ML-r²SCAN predicts that the (131) surface of Ca3La2Pd2 [C2/m] has a work function φ of 2.8 eV.
ML-r²SCAN+rVV10 gives NiCr₂P₃(101̄) surface [C2/m] a work function φ of 5.0 eV.
ML-r²SCAN predicts that Sn₂CaSr₂N₂(001) surface [P2₁/m] has a work function φ of 3.3 eV.
ML-r²SCAN gives FeW₂B₂(100) surface [P4/mbm] a work function φ of 4.6 eV.
ML-r²SCAN gives the (11-22) surface of Sr4Cd3Si5 [P-6m2] a work function φ of 3.4 eV.
ML-r²SCAN+rVV10 predicts that the (001) surface of PtBi2 [P21/c] has a work function φ of 4.3 eV.
ML-r²SCAN+rVV10 predicts that Ni₉Ge(001) surface [P1̄] has a work function φ of 4.8 eV.
ML-r²SCAN gives Al₂CuSc(310) surface [Fm3̄m] a work function φ of 3.8 eV.
ML-r²SCAN+rVV10 predicts that CoBaP(001) surface [P4/nmm] has a work function φ of 2.7 eV.
ML-r²SCAN gives Sn₂Pt(101̄) surface [P2₁/c] a work function φ of 4.4 eV.
ML-r²SCAN predicts that the (10-10) surface of TcInC2 [P63/mmc] has a work function φ of 4.3 eV.
ML-r²SCAN predicts that Cr₂TaB₂(103) surface [I4/mmm] has a work function φ of 4.6 eV.